Estimates, from a fitted model

Table. ML-estimated low-frequency dielectric constant.
rhombohedral SrCePO (R-3m): 21.0
trigonal Mg3Si2H4S9 (P31m): 6.6
PtSeO4: 7.7
La2SnCoO6: 19.7
LiNiF3: 6.8
Rb3Ta3Ge2O13: 27.9
Li1.6K2.4P2O7: 6.2
cubic Zn0.95Cr2.05O4 (Fd-3m): 9.6
Cu5Ta1.94V0.06Nb2O15: 24.2
PtBr2 (platinum(II) bromide): 6.1
BaLa2Nb2O9: 52
K2Si6O13: 6.2
(NH4)2Cd2(SeO4)3: 7.0
Sr2GdNbO6: 31.6
InSbO4: 12.3
Sr5Ta1.5Nb2.5O15: 36.9